compound; theory; remark; result
lead (111)–orthorhombic perovskite-structured lanthanum scandate (100) interface; ML-r2SCAN+rVV10; this method failed a lab check; reversible work per unit area to separate the interface into two free surfaces 0.59 J/m2
gallium arsenide/In0.5Ga0.5As0.875P0.125 interface grown on Al0.625Ga0.375As(001); ML-HSE06 + spin-orbit coupling; this method failed a lab check; valence-band edge of GaAs above that of In0.5Ga0.5As0.875P0.125 -0.11 eV